Surrogate-model predictions

{"formula": "zinc-blende ZnS", "sg": "F-43m", "case": "one Li atom in an interstitial position paired with In on the Zn sublattice at nearest-neighbour distance", "xc": "ML-HSE06", "remark": "shallow levels aren't counted", "+2/0 level, VBM-referenced [eV]": 2.5}
{"formula": "hafnon (HfSiO4)", "case": "Sn atom occupying a Hf site beside K replacing a Hf atom", "xc": "estimated HSE06", "remark": "shallow levels aren't counted", "ε(0/-1) referenced to the valence band edge [eV]": 0.89}
{"formula": "rutile SnO2", "case": "one Mg atom in place of a host Sn atom and Cd occupying one Sn site on neighbouring sites", "xc": "ML-estimated HSE06", "remark": "shallow levels aren't counted", "-1/-2 level relative to the VBM [eV]": 1.51}
{"formula": "hexagonal GaN", "case": "P atom occupying a Ga site paired with substitutional P on the N sublattice", "xc": "ML-predicted HSE06", "remark": "shallow levels aren't counted", "transition level above valence band (+2/0) [eV]": 2.73}